NaTaAs2O5F6 (C2/c)
functional: ML-r2SCANh
static permittivity: 6.3